Calculated results with some random noise added

monoclinic ZrO2 in P21/c, C on O's site next to interstitial F
functional: approximate hybrid DFT (HSE06)
remark: C_O–F_i(0) can rearrange into a lower defect; the host may rearrange around C_O–F_i(0); C_O–F_i(-1) can rearrange into a lower defect; the host may rearrange around C_O–F_i(-1); C_O–F_i can rearrange into a lower defect
transition level ε(0/-1) measured from the VBM: 3.11 eV

α-quartz SiO$_2$ in P3$_2$21, No. 154, defect pair of an oxygen vacancy and arsenic at the silicon position
functional: approximate hybrid DFT (HSE06)
binding energy of the complex (As$_{Si}^{0}$ + V$_{O}^{0}$ ⇌ (As$_{Si}$–V$_{O}$)$^{0}$, energy released on pairing): 2.21 eV

m-HfO$_2$, defect pair of zirconium at the hafnium position and strontium at the hafnium position
functional: approximate hybrid DFT (HSE06)
remark: the host may rearrange around Sr_Hf(0)
binding energy of the complex (neutral pair from neutral constituents, energy released on pairing): -0.63 eV

alpha-Al$_2$O$_3$ in R$\bar{3}$c, No. 167, defect pair of silicon at the aluminum position and magnesium at the aluminum position
functional: approximate hybrid DFT (HSE06)
remark: some electrons of Mg_Al–Si_Al(-4) may be the host's own
transition level ε(-2/-4) measured from the VBM: 7.86 eV

Si-I, defect pair of platinum on a lattice site and nitrogen on a lattice site
functional: approximate hybrid DFT (HSE06)
binding energy of the complex (neutral pair from neutral constituents, energy released on pairing): 1.9 eV

wurtzite GaN in P63mc, In on Ga's site next to S on N's site
functional: approximate hybrid DFT (HSE06)
binding energy of the complex (Fermi energy at mid-gap, energy released on pairing): -0.26 eV

ordered Hf$_{0.5}$Zr$_{0.5}$O$_2$ in Pc, No. 7, defect pair of titanium at the hafnium position and lanthanum at the hafnium position, an ordered alloy
functional: approximate hybrid DFT (HSE06)
transition level ε(0/-1) measured from the VBM: 1.1 eV